Machine-learning estimates, not calculations

| Crystal | Functional | Remark | Work of separation [J/m²] |
|---|---|---|---|
| hexagonal PtSn (10-10)/tetragonal BiOCl (001) | estimated r²SCAN+rVV10 | this method failed a lab check: work of separation | 0.31 |
| P6222 NbGe2(0001) on P63/mmc Os(0001) | estimated r²SCAN+rVV10 | - | 4.36 |